Values estimated by a neural network:

LiMgGe14Bi in F-43m, (211) surface / ML-r2SCAN / E_surf: 0.84 J m⁻²
CuNb₆Zr₅ in Immm, no. 71, (121) surface plane / ML-r2SCAN / workfunction: 4.00 eV